Note: every value here is a machine-learned estimate of the named method's result; none was calculated or measured. Some random noise has been added.

For a system consisting of one N atom in an interstitial position at the junction of ZrH and Si(110) (remark: an idealized interface), the ML-r2SCAN best-site segregation energy (interface minus semiconductor interior) is about -3.40 eV.
The short answer is that the ML-r2SCAN+rVV10 relaxed work of separation (cost per unit area of detaching the film, with the impurity on the more favourable face) for Sn(100) in contact with V-ended 211 MAX-type V2AlC(0001) across an interface containing a sheet density of 1.3e15 H atoms per cm² (remark: this method has passed no lab check, and failed one on pairs that react) is about 0.8 J/m².
Q: What is the ML-HSE06 pairing energy (isolated neutral defects minus neutral pair, positive if bound) for Sc2O3 (Ia-3) with substitutional Cl on the O site sitting right next to a single Pt atom replacing Sc? A: 1.43 eV.
For interstitial Al directly beside one O atom in place of a host Si atom in SiGe (remark: all defects neutral), ML-HSE06 gives the pairwise binding energy as about 3.62 eV.
In ML-HSE06, the attachment energy (one extra neutral interstitial joining a neutral cluster, positive if bound) associated with a dopant-vacancy complex of composition NV in Si with Zr at an interstitial site attached is 4.24 eV.
The predicted interfacial work of separation for Ag(111) on Ta-ended ε-TaN-type TaN(0001) with 8.6 atoms/nm² of B where the two meet (remark: not checked against measurements), using ML-r2SCAN, is about 2.0 J/m2.
The short answer is that the ML-HSE06 binding energy (energy released when two neutral defects form a neutral pair) for the 1NN complex of the W interstitial with the H-on-Ge substitution in SiGe (F-43m) is 2.04 eV.
Here the relaxed work of adhesion for W(110) deposited over Si at 2.8 atoms per nm² on rhombohedral trifluoride-type AlF3(01-12) (remark: this method failed a lab check: a work of adhesion's change between two substrates) is given by ML-r2SCAN+rVV10 as 0.5 J/m2.
For a defect pair in silicon with W on the Si sublattice next to an interstitial Na atom, the ML-HSE06 pair binding energy (energy of the isolated neutral defects minus that of the neutral pair) is about 1.5 eV.
Property: pairwise binding energy; system: Ge (Fd-3m) with Pd at an interstitial site sitting right next to a single vanadium interstitial (remark: all defects neutral); ML-HSE06 value: 1.0 eV.
